# Machine-learning estimates for real and hypothetical materials

Ni3Si2Zn in C2/m, (001) face
functional: ML-RPBE
adsorption energy of CO by RPBE: -0.70 eV

AgCaMg2Sr4 in P-6c2
functional: ML-r²SCAN
plasma frequency: 3.08 eV

beryllium telluride (001) covered by Ta2AlC
functional: ML-r²SCAN
interface energy: 1.01 J/m²

Ba4CaO18SrTi6 in C2
functional: ML-r2SCAN+rVV10
energy of formation: -3.46 eV per atom

Ba6F17Li4Mg2N in P4/mmm
functional: ML-r²SCAN
shear modulus: 47.1 GPa

CoKMg2Mn2O8 in P4_32_12
functional: ML-r2SCAN+U
estimated band gap: 2.17 eV

W5Si3 on Ga2AsP(110)
functional: ML-r2SCAN with HSE06 band edges
remark: this method failed a lab check
electron barrier: 1.02 eV

lutetium nickelate perovskite in P2_1/c, at 300 K
functional: ML-r2SCAN+U
isotopically pure lattice thermal conductivity: 5.9 W/(m K)